Estimates, from a fitted model

ML-estimated atomic volume Ω [Å³/atom]
Mg4In4TeO12 | 11.86
CsNHC2F3 (P-1, #2) | 15.87
KBi3Se5 | 29.8
Ba5GaIr2O11 | 15.53
TlSbP2Se7 | 27.5
Er3Tl4.97K0.03O12 | 14.04
SmCoSF | 15.74
HfNi3H6Se8 | 16.93
MgH8Se4Cl2 | 17.43
Mg4OF6 | 10.50
SnPd2I | 22.2
Sr2GdNbO6 | 14.25
K5SrSi7O5N | 20.8
Rb3(Ag4Te3)2 | 29.0
ErP2Ni10 | 11.79
Mg2AgGaS4 | 21.9
PdAgO2 | 13.13
CSI2O | 28.7
C4La6Cl2N2OCo | 19.08
PdSnV | 17.38
Y2CuTe2Se2O14 | 13.76
Na4Cr3CoAsO5 | 12.42
Na5Cr3S7 | 18.95
Cmcm TaCaCuO4 | 13.04